According to ML-r²SCAN, Hf₀.₇₆Si₀.₁₆Te₀.₀₈OxNy glass (N/(N+O) = 0.11) (remark: a learned potential made the glass) has a static relative permittivity of 16.9.

According to ML-r²SCAN, Ge₆Se₃₉Te₅₅ glass (remark: a learned potential made the glass) has a static relative permittivity of 24.6.

According to ML-r²SCAN, Se₂₀Ta₂₇Te₂₉W₂₄ glass (remark: a learned potential made the glass) has a static relative permittivity of 18.3.

According to ML-r²SCAN, K₂O-SiO₂-La₂O₃ glass (35.4 mol% K₂O and 18.5 mol% La₂O₃, balance SiO₂) (remark: a learned potential made the glass) has a static relative permittivity of 11.0.

At the ML-r²SCAN level, Sn₀.₇₆Ge₀.₁₇In₀.₀₇O₁.₉₆₅ glass (remark: a learned potential made the glass) shows a static relative permittivity of 13.9.

At the ML-r²SCAN level, Ge₄₃S₃₀Se₈Te₁₉ glass (remark: a learned potential made the glass) shows a static relative permittivity of 16.5.

At the ML-r²SCAN level, TiO₂-PbO glass (34 mol% PbO, balance TiO₂) (remark: a learned potential made the glass) shows a static relative permittivity of 29.1.

At the ML-r²SCAN level, Ga₀.₆₇In₀.₃₃O₁.₅ glass (remark: a learned potential made the glass) shows a static relative permittivity of 13.0.

At the ML-r²SCAN level, Si₀.₈₃Na₀.₀₉B₀.₀₈O₁.₈₂₅ glass (remark: a learned potential made the glass) shows a static relative permittivity of 4.28.

At the ML-r²SCAN level, amorphous Hf59Ta31Y10 oxynitride with 20% N (remark: a learned potential made the glass) shows a static relative permittivity of 21.9.

At the ML-r²SCAN level, As₂₉S₃₇Ta₃₄ glass (remark: a learned potential made the glass) shows a static relative permittivity of 17.5.

According to ML-r²SCAN, amorphous Sn63Zr37 oxide (remark: a learned potential made the glass) has a static relative permittivity of 16.9.

According to ML-r²SCAN, SnO₂-ZrO₂-In₂O₃ glass (28.6 mol% ZrO₂ and 9.9 mol% In₂O₃, balance SnO₂) (remark: a learned potential made the glass) has a static relative permittivity of 16.5.

According to ML-r²SCAN, As₁₀S₃₅Te₅₅ glass (remark: a learned potential made the glass) has a static relative permittivity of 24.6.

According to ML-r²SCAN, Ga₀.₆₃Sn₀.₃₇OxNy glass (N/(N+O) = 0.12) (remark: a learned potential made the glass) has a static relative permittivity of 14.0.

According to ML-r²SCAN, Bi₂O₃-In₂O₃-ZrO₂ glass (32 mol% Bi₂O₃ and 24.2 mol% In₂O₃, balance ZrO₂) (remark: a learned potential made the glass) has a static relative permittivity of 22.6.